Machine-learning estimates, not calculations

| Crystal | Method | Remark | W_sep [J m-2] |
|---|---|---|---|
| Pnma NiSi(001) on R-3c LaAlO3(10-14) | ML-predicted r2SCAN+rVV10 | this method failed a lab check: work of separation | 1.58 |
| R-3m PtCoO2(11-20) on Cmcm Nb2B3(010) | ML-predicted r2SCAN+rVV10 | - | 3.93 |
| BaHBr (001) covered by rock-salt NbN (100) | ML-predicted r2SCAN+rVV10 | this method failed a lab check: work of separation | 0.57 |
| PtSn (10-10) covered by MgAu (110) | ML-predicted r2SCAN+rVV10 | - | 1.58 |